Estimates for ideal, clean interfaces

{"compound": "PdGe (101)/Sb2Te2Se (0001) interface", "method": "ML-estimated r2SCAN+rVV10", "remark": "this method failed a lab check: work of separation", "work of separation per unit area [J m-2]": 0.85}